Learned estimates of DFT results for known or invented materials:

ML-r2SCAN run on glassy Si0.6La0.32Ca0.08OxNy (N/(N+O) = 0.2) (remark: a learned potential made the glass) finished: zero-frequency dielectric constant = 13
ML-r2SCAN run on hexagonal Zn3Cr2ClF15 [#186] finished: shear modulus = 23 GPa
ML-HSE06 on a learned potential's paths run on orthorhombic ScCrV2O6 [#46], vanadium vacancy migration, ion charge: 2, path: the easiest finished: diffusion energy barrier = 1.5 eV
ML-r2SCAN run on hexagonal YZrC2 [#194] finished: incompressibility = 169 GPa
ML-r²SCAN with HSE06 band edges run on RbSm(GeO3)2 [C2/c], O vacancy, in the growth that favours it most (remark: further charges may be stable) finished: formation energy with the Fermi level at midgap = 0.5 eV
ML-r²SCAN+rVV10 run on triclinic CuMgMn4O8 [#1] finished: incompressibility = 159 GPa
ML-r²SCAN+U and HSE06 run on tetragonal SrZrO2S [#99] finished: high-frequency dielectric constant = 4.2
ML-r2SCAN run on CaEuTi2N4 [Pmm2], (012) surface finished: vacuum work function = 2.6 eV
ML-r2SCAN run on orthorhombic LaTa8MoGa2 (151) [#66] finished: vacuum work function = 3.6 eV
ML-r2SCAN run on tetragonal BaLa5GaSnN2 [#123] finished: incompressibility = 62 GPa
ML-HSE06 run on hexagonal NaBiO2 [#194] finished: high-frequency dielectric constant = 4.9
ML-r2SCAN run on tetragonal Zr2AlFe2Ir2 (001) [#119] finished: vacuum work function = 4.0 eV
ML-r²SCAN+U run on tetragonal MnPb2F8 [#121] finished: effective mass (holes) = 4 mₑ
ML-r2SCAN run on strontium in titanium at 400 K finished: grain boundary segregation free energy = -0.5 eV
ML-r²SCAN+U+rVV10 run on orthorhombic magnesium peroxide [#62] finished: shear modulus = 70 GPa
ML-r²SCAN with HSE06 band edges run on Ti5Sn3 deposited on germanium(001) (remark: this method failed a lab check) finished: Ec − EF at the interface = 0.6 eV
ML-r2SCAN run on monoclinic AsON [#14] (remark: without LO-TO splitting) finished: maximum zone-center phonon frequency (no LO-TO splitting) = 1240 cm-1
ML-RPBE run on cubic Co2PtGe (110) [#225] finished: DFT-RPBE adsorption energy E_ads of H = -0.4 eV
ML-r²SCAN+rVV10 run on amorphous In30S70 (remark: a learned potential made the glass) finished: formation energy = -0.4 eV/atom
ML-HSE06+SOC run on In0.3125Ga0.6875As0.75Sb0.25/Al0.8125In0.1875P heterojunction on a (001) GaAs substrate (remark: this method failed a lab check) finished: CBO (In0.1875Al0.8125P − In0.3125Ga0.6875As0.75Sb0.25) = 0.1 eV
ML-r2SCAN run on KTlSe2 [Pm] finished: ion-clamped dielectric constant (r²SCAN) = 6.6
ML-r²SCAN+rVV10 run on triclinic C8H7N3O4 [#2] finished: average electron effective mass = 7 mₑ
ML-r2SCAN run on tetragonal Mg3Ti8Zn3Hg4 [#139] finished: incompressibility = 87 GPa
ML-r2SCAN run on YO_x-inserted amorphous SiO2/HfO2 (remark: a learned potential made the glass; this method failed a lab check; the HfO2 is largely crystalline) finished: Vth shift = -0.39 V
ML-r2SCAN run on glassy Al2O3-TiO2-SiO2 (36.1 mol% Al2O3 and 21.8 mol% SiO2, balance TiO2) (remark: a learned potential made the glass) finished: estimated energy gap including band tails = 3.1 eV
ML-r2SCAN run on monoclinic Cu5Au6Al [#10] finished: incompressibility = 156 GPa
ML-r2SCAN run on crystalline Ni3Ta on a zirconia substrate (remark: a learned potential made the glass) finished: work per unit area to separate the interface without relaxation = 3.2 J/m^2
ML-HSE06 run on FeGdO3 [Pnma], (101) surface, from the bulk band edges finished: ionization energy = 6.4 eV
ML-r2SCAN run on monoclinic AlBi2BO6 [#14] finished: average linear thermal expansivity at room temperature = 10 ppm/K
ML-r²SCAN+rVV10 run on monoclinic SrLa5P6 (131) [#12] finished: γ_surf = 0.8 J/m^2
ML-r2SCAN run on amorphous SiO2/HfO2 stack with an oxide layer whose cations are 75% tantalum and 25% lithium (remark: a learned potential made the glass; this method failed a lab check; the HfO2 is largely crystalline) finished: Vth shift = -0.49 V
ML-r²SCAN with HSE06 band edges run on NiGa deposited on gallium nitride (0001) (remark: this method failed a lab check) finished: Ec − EF at the interface = 1.2 eV